Estimates for ideal, clean interfaces

Compound, Functional, Work of interfacial separation [J/m^2]
Fm-3m YB12(110) on I4/mcm W2B(101), ML-estimated r2SCAN+rVV10, 4.89